A fitted model's guesses for possibly hypothetical materials

Within ML-r2SCAN shifted to the HSE06 gap, Ag2SiP2 [I-42d] is found to have a Δn at 589 nm of 0.113.